Surrogate-model predictions

At the estimated HSE06 level, an oxygen–tantalum defect pair (O(i)–Ta(Ga)) in monoclinic gallium oxide shows an Eb (positive means attraction) for neutral pair from neutral constituents of 3.45 eV. According to surrogate HSE06, a hafnium–bromine defect pair (Hf(Ge)–Br(O)) in hexagonal germanium dioxide has an Eb (positive means attraction) for neutral pair from neutral constituents of 0.22 eV.